Neural-network predictions

When the (010) face of Cu3GdO3 (P222_1) (from the bulk band edges) is calculated with ML-HSE06 hybrid DFT, the CBM depth below vacuum is 2.78 eV.
When the (102) surface of Cu2CdGeS4 (I-42m) (from the bulk band edges) is calculated with ML-HSE06 hybrid DFT, the CBM depth below vacuum is 4.35 eV.
We ran ML-r2SCAN meta-GGA on the (10-10) surface of BaSb2O6 (P-31m) (from the bulk band edges) and found that its CBM depth below vacuum is 3.53 eV.
When the (010) surface of Sr4Cd2SnGe3As12 (Pc) (from the bulk band edges) is calculated with ML-r2SCAN+rVV10, the CBM depth below vacuum is 3.71 eV.
We ran ML-HSE06 hybrid DFT on the (100) face of Au2BaGeS4 (C222_1) (from the bulk band edges) and found that its CBM depth below vacuum is 3.82 eV.
We ran ML-r2SCAN meta-GGA on the (10-10) face of LaO9Ru2Sr3 (P6_3/mmc) (from the bulk band edges) and found that its CBM depth below vacuum is 2.19 eV.
We ran ML-HSE06 hybrid DFT on the (112) face of GeOSr3 (P2_1) (from the bulk band edges) and found that its CBM depth below vacuum is 1.34 eV.
We ran ML-HSE06 hybrid DFT on the (201) face of NiO8Zn7 (P4/mmm) (from the bulk band edges) and found that its CBM depth below vacuum is 3.25 eV.
We ran ML-r2SCAN meta-GGA on the (001) face of KAsO3 (potassium metaarsenate) (P2_12_12_1) (from the bulk band edges) and found that its CBM depth below vacuum is 2.92 eV.
When the (001) face of AgF6V (P4_2/mcm) (from the bulk band edges) is calculated with ML-HSE06 hybrid DFT, the CBM depth below vacuum is 6.28 eV.
When the (11-20) face of NiO2Zn (R-3m) (from the bulk band edges) is calculated with ML-HSE06 hybrid DFT, the CBM depth below vacuum is 2.69 eV.
We ran ML-HSE06 hybrid DFT on the (10-1) face of O9Sr4Ta2 (P2_1/c) (from the bulk band edges) and found that its CBM depth below vacuum is 0.83 eV.
We ran ML-r2SCAN meta-GGA on the (11-1) face of Fe3RbS5 (P2) (from the bulk band edges) and found that its CBM depth below vacuum is 4.41 eV.
We ran ML-r2SCAN meta-GGA on the (100) surface of Be2VN3 (P1) (from the bulk band edges) and found that its CBM depth below vacuum is 3.91 eV.
When the (10-11) face of Ga6HfO18Sr7 (R-3) (from the bulk band edges) is calculated with ML-HSE06 hybrid DFT, the CBM depth below vacuum is 1.32 eV.
When the (001) face of CaMnTe2 (P-4m2) (from the bulk band edges) is calculated with ML-HSE06 hybrid DFT, the CBM depth below vacuum is 3.44 eV.